These calculated values have been blurred a little, so none is exact

We ran approximate HSE06 on the vacancy–As complex (V(Si)–As(Si)) in zinc-blende Si0.5Ge0.5 (an ordered alloy) (remark: As_Si–v_Si(+1) can rearrange into a lower defect; at or just beyond a band edge in HSE06) and found that its (+1/+2) CTL above the VBM is 0.41 eV.
We ran approximate HSE06 on the Si–Ga complex (Si(Sb)–Ga(Sb)) in zinc-blende GaSb (space group F-43m) and found that its E_bind ((Ga(Sb)-Si(Sb))⁻³ from Ga(Sb)⁻² + Si(Sb)⁻¹, positive if bound) is -0.64 eV.
We ran approximate HSE06 on the vacancy–Mg complex (V(Al)–Mg(Al)) in theta-Al2O3 (remark: Mg_Al–v_Al(-3) may not be converged; Mg_Al–v_Al(-4) may not be converged; Mg_Al–v_Al can rearrange into a lower defect) and found that its (−4/−3) CTL above the VBM is 2.31 eV.
We ran approximate r2SCAN on diffusion of interstitial Cr in zinc-blende AsB (space group F-43m) (+1 charge state, unpaired electrons: 5) and found that its migration barrier in all three dimensions is 1.87 eV.
We ran approximate r2SCAN on diffusion of interstitial Na in zircon-type HfO4Si (space group I41/amd) (+1 charge state) and found that its migration energy (Em) parallel to [0 0 1] is 0.35 eV.
We ran approximate HSE06 on Cl on O's site next to a vacancy of Zr in monoclinic ZrO2 (space group P21/c) (remark: Cl_O–v_Zr can rearrange into a lower defect; v_Zr can rearrange into a lower defect) and found that its E_bind ((Cl(O)-V(Zr))⁻³ from Cl(O)⁺¹ + V(Zr)⁻⁴, positive if bound) is 3.07 eV.
When Mn on Ga's site next to Sn on Ga's site in wurtzite GaN (space group P63mc) is calculated with approximate HSE06, the E_bind ((Mn(Ga)-Sn(Ga))⁺¹ from Mn(Ga)⁰ + Sn(Ga)⁺¹, positive if bound) is 0.19 eV.
When the Sn–Be complex (Sn(In)–Be(Ga)) in CuAu-I ordered In0.5Ga0.5As (an ordered alloy) is calculated with approximate HSE06 (remark: Be_Ga–Sn_In(0) can rearrange into a lower defect), the E_bind ((Be(Ga)-Sn(In))⁰ from Be(Ga)⁻¹ + Sn(In)⁺¹, positive if bound) is 0.37 eV.
When the Mg–Mg complex (Mg(Ti)–Mg(Ti)) in antiferrodistortive O3SrTi is calculated with approximate HSE06 (remark: sensitive to the host's soft mode; the perfect host can distort, which the reference lacks; the host may rearrange around Mg_Ti–Mg_Ti(0); the host may rearrange around Mg_Ti(0)), the E_bind (neutral defects, positive if bound) is -0.09 eV.
We ran approximate HSE06 on the N–Al complex (N(O)–Al(La)) in hexagonal La2O3 (space group P-3m1) and found that its (+2/+4) CTL above the VBM is 2.24 eV.
When the N–Fe complex (N(O)–Fe(Ga)) in beta-Ga2O3 (space group C2/m) is calculated with approximate HSE06 (remark: the host may rearrange around Fe_Ga–N_O(+5); Fe_Ga–N_O(+5) may not be converged; the host may rearrange around Fe_Ga–N_O(+4); Fe_Ga–N_O(+4) may not be converged), the (+4/+5) CTL above the VBM is 0.36 eV.
When the vacancy–C complex (V(Si)–C(Si)) in quartz (O2Si) (space group P3221) is calculated with approximate HSE06 (remark: the host may rearrange around C_Si–v_Si(-1); C_Si–v_Si(-2) has rearranged away from the named sites; the host may rearrange around C_Si–v_Si(-2); C_Si–v_Si(-2) may not be converged; C_Si–v_Si can rearrange into a lower defect), the (−2/−1) CTL above the VBM is 4.23 eV.
We ran approximate HSE06 on the H–Te complex (H(i)–Te(P)) in zinc-blende GaP (space group F-43m) (remark: Te_P–H_i(+2) is lower with its parts further apart) and found that its E_bind (EF at the VBM, positive if bound) is -0.42 eV.
We ran approximate r2SCAN on diffusion of interstitial S in wurtzite BeO (space group P63mc) (-2 charge state) and found that its migration barrier in all three dimensions is 3.4 eV.
When F on O's site next to interstitial H in rutile GeO2 (space group P42/mnm) is calculated with approximate HSE06, the E_bind (neutral defects, positive if bound) is -0.43 eV.
We ran approximate HSE06 on the Se–Mg complex (Se(P)–Mg(In)) in zinc-blende InP (space group F-43m) and found that its E_bind (EF at the VBM, positive if bound) is 0.51 eV.
When N on O's site next to interstitial H in MgO (space group Fm-3m) is calculated with approximate HSE06, the (0/+1) CTL above the VBM is 0.92 eV.
When diffusion of interstitial S in orthorhombic N2OSi2 (space group Cmc21) (-2 charge state) is calculated with approximate r2SCAN, the migration energy (Em) parallel to [0 0 1] is 1.43 eV.
When the W–Hf complex (W(In)–Hf(In)) in bixbyite In2O3 (space group Ia-3) is calculated with approximate HSE06, the E_bind (EF at the CBM, positive if bound) is -1.16 eV.
When the B–B complex (B(N)–B(N)) in h-BN is calculated with approximate HSE06, the (−2/−1) CTL above the VBM is 4.69 eV.
We ran approximate r2SCAN on diffusion of interstitial Fe in orthorhombic F3Y (space group Pnma) (neutral, unpaired electrons: 2) (remark: The lowest form's or the saddle's largest moves, in the smaller cell and then in HSE06, add up to over 0.8 Å, so HSE06's value is less sure) and found that its migration energy (Em) parallel to [0 1 0] is 0.94 eV.
When the vacancy–Nb complex (V(O)–Nb(Hf)) in monoclinic HfO2 is calculated with approximate HSE06, the E_bind ((Nb(Hf)-V(O))⁺² from Nb(Hf)⁺¹ + V(O)⁺¹, positive if bound) is 0.31 eV.
When the H–Pt complex (H(i)–Pt(Si)) in diamond cubic Si (space group Fd-3m) is calculated with approximate HSE06, the E_bind (EF at midgap, positive if bound) is 1.58 eV.
We ran approximate HSE06 on La on Zr's site next to W on Hf's site in HfZrO4 (space group Pc) (an ordered alloy) and found that its E_bind (neutral defects, positive if bound) is 3.68 eV.
When the vacancy–vacancy complex (V(Zr)–V(O)) in O4SiZr (space group I41/amd) is calculated with approximate HSE06 (remark: the host may rearrange around v_O–v_Zr(+3); v_O–v_Zr(+3) may not be converged; the host may rearrange around v_O–v_Zr(+2); v_O–v_Zr(+2) may not be converged), the (+2/+3) CTL above the VBM is 0.85 eV.
When the O–Al complex (O(i)–Al(Ga)) in GaInO4Zn (space group P2/m) (an ordered alloy) is calculated with approximate HSE06, the E_bind (EF at the VBM, positive if bound) is 0.5 eV.
When the P–P complex (P(Si)–P(Si)) in beta-N4Si3 (space group P63/m) is calculated with approximate HSE06 (remark: some electrons of P_Si–P_Si(-4) may be the host's own; P_Si–P_Si(-4) may not be converged), the (−4/−2) CTL above the VBM is 5.25 eV.
When P migration by the vacancy mechanism in CdTe (space group F-43m) (zinc-blende, on Te's site, paired with a vacancy of Te, charge +1) is calculated with approximate HSE06, the migration barrier in all three dimensions is 1.98 eV.
When S on N's site next to a vacancy of N in wurtzite AlN (space group P63mc) is calculated with approximate HSE06, the E_bind ((S(N)-V(N))⁺¹ from S(N)⁺¹ + V(N)⁰, positive if bound) is 0.94 eV.
We ran approximate r2SCAN on Ag migration by the vacancy mechanism in TaN (space group P-6m2) (WC-type, on Ta's site, paired with a vacancy of Ta) and found that its ΔEm for migration in the (0 0 1) plane is 2.84 eV.
We ran approximate HSE06 on the vacancy–Si complex (V(C)–Si(C)) in cubic diamond (C) and found that its (0/+1) CTL above the VBM is 0 eV.
When diffusion of interstitial P in bulk 2H-Se2W (space group P63/mmc) (neutral, unpaired electrons: 1) is calculated with approximate r2SCAN, the ΔEm for migration in the (0 0 1) plane is 1.34 eV.